amorphous La53Hf24Al17Si6 oxide by ML-r2SCAN (remark: a learned potential made the glass) → static dielectric constant 20.0
Li₇Cd₂FeB₂O₁₀ [P2₁3] by ML-r2SCAN → mean electron mass 5.8 m_e
La₆Co₂Hg [Immm], (110)-oriented surface by ML-r2SCAN → work function 2.81 eV
Ni₃Ir [Imm2] by ML-PBEsol → bulk modulus 262 GPa
ZnO [P42/mnm], Li on Zn's site by ML-HSE06 (remark: further charges may be stable) → transition level above valence band (0/-1) 0.20 eV
ML α-In₂Se₃ (octahedral In down)/VN(100) by ML-r2SCAN+rVV10 → unrelaxed work of separation 0.75 J/m²
CsKCuPO₄ [P2₁/c], (12-1)-oriented surface by ML-r2SCAN → ionization energy 3.57 eV
Lu₃HfO [Pm-3m] by ML-r2SCAN → phonon-limited resistivity at 300 K 69 μΩ cm
NbNi₄Zn₃ [R-3m] by ML-PBEsol → phonon-limited resistivity at 300 K 43.1 μΩ cm
P4/nmm Ba₂OTe(001) covered by I4/mcm Cr₅B₃(001) by ML-r2SCAN+rVV10 with HSE06 band edges (remark: this method failed a lab check) → electron barrier -0.04 eV
Sc5Bi2Rh5 [P-31m] by ML-r2SCAN → estimated band gap 0.00 eV
amorphous Zn44Si30B26 oxide by ML-r2SCAN+rVV10 (remark: a learned potential made the glass) → density 3.47 g/cm³